# Values estimated by a neural network for real and hypothetical materials

BaCoPdO6 [P312] by ML-r²SCAN+U -> electron effective mass 8.2 m_e
HfMnCu2Se4 [No. 58] by ML-DFT-r2SCAN -> electron effective mass 0.83 m_e
CaCrO(BO3) [Pnma] by ML-r²SCAN+U -> electron effective mass 3.1 m_e
KGaS2 [C2/c] by ML-r²SCAN+rVV10 -> electron effective mass 0.36 m_e
Mo7Ag3RbSe9O7 [No. 16] by ML-r²SCAN+rVV10 -> electron effective mass 2.47 m_e
Ag2SO4 [No. 70] by ML-DFT-r2SCAN -> electron effective mass 0.45 m_e
CdTlI2Br [No. 63] by ML-r²SCAN+rVV10 -> electron effective mass 0.51 m_e
GaH2P3O10 [No. 14] by ML-DFT-r2SCAN -> electron effective mass 0.54 m_e
Cs6Na3Bi2P9O30 [P-1] by ML-DFT-r2SCAN -> electron effective mass 5.2 m_e
Ca4Ge4O11 [P1] by ML-HSE06 with spin-orbit coupling where it matters, over all directions -> electron effective mass 0.86 m_e
CdPdHf2O7 [P321] by ML-r²SCAN+rVV10 -> electron effective mass 2.71 m_e
CsPaN2 [R-3m] by ML-DFT-r2SCAN -> electron effective mass 0.98 m_e
NiBaAs2O7 [No. 2] by ML-r²SCAN+U -> electron effective mass 0.51 m_e
RbMgVCl6 [P312] by ML-r²SCAN+U+rVV10 -> electron effective mass 13.5 m_e
InTlCr2O8 [P-3m1] by ML-DFT-r2SCAN -> electron effective mass 3.5 m_e
ZnFe2Se4O16 [No. 2] by ML-r²SCAN+U -> electron effective mass 19.3 m_e
Rb3Na9Bi4 [Pm-3m] by ML-r²SCAN+rVV10 -> electron effective mass 0.090 m_e
Al3Sc3C2O5 [No. 194] by ML-DFT-r2SCAN -> electron effective mass 0.60 m_e
BeAlO(BO3) [Pm] by ML-DFT-r2SCAN -> electron effective mass 0.56 m_e
PtPd3Ni12Mg12O32 [No. 6] by ML-r²SCAN+U -> electron effective mass 2.29 m_e
MgCsAsO4 [No. 148] by ML-DFT-r2SCAN -> electron effective mass 0.47 m_e
Tl2SF6 [No. 164] by ML-DFT-r2SCAN -> electron effective mass 1.27 m_e
Bi2CeLi3 [No. 164] by ML-DFT-r2SCAN -> electron effective mass 0.57 m_e
Sn3Ti2O10 [No. 136] by ML-r²SCAN+rVV10 -> electron effective mass 1.85 m_e
RbLiSc2O4 [P2/m] by ML-r²SCAN+rVV10 -> electron effective mass 0.96 m_e
Ga4CaBaO8 [No. 162] by ML-DFT-r2SCAN -> electron effective mass 0.35 m_e
Cs2TeBr6 [No. 225] by ML-r²SCAN+rVV10 -> electron effective mass 0.46 m_e
LaLiSiSe4 [No. 4] by ML-r²SCAN+rVV10 -> electron effective mass 1.05 m_e
MoLi3O4 [No. 81] by ML-DFT-r2SCAN -> electron effective mass 4.7 m_e
Rb2In3H2SeCl4O6 [P3m1] by ML-DFT-r2SCAN -> electron effective mass 1.83 m_e
RhLaTeO6 [No. 163] by ML-DFT-r2SCAN -> electron effective mass 3.7 m_e
Th3MgTeMoO11 [No. 1] by ML-r²SCAN+rVV10 -> electron effective mass 6.3 m_e